Calculated results with some random noise added

| compound | symmetry | case | method | remark | result |
|---|---|---|---|---|---|
| monoclinic HfO2 | - | Ba on Hf's site next to Sc on Hf's site | approximate HSE06 | - | binding energy (positive if they attract) (Ba_Hf(-2) + Sc_Hf(-1) → Ba_Hf–Sc_Hf(-3)) -0.07 eV |
| 4H-SiC | - | nearest-neighbour configuration of substitutional Mg on the Si site and the P_Si substitutional defect | approximate HSE06 | - | binding energy (positive if they attract) (Mg_Si(-2) + P_Si(+1) → Mg_Si–P_Si(-1)) 0.95 eV |
| β-Ga2O3 | C2/m | Be_Ga substitution paired with N substituting for O | approximate HSE06 | Be_Ga–N_O(+6) has rearranged away from the named sites; the host may rearrange around Be_Ga–N_O(+6); Be_Ga–N_O(+6) may not be converged | binding energy of the complex formed via Be_Ga(+1) + N_O(+4) + h⁺ → Be_Ga–N_O(+6) 2.52 eV |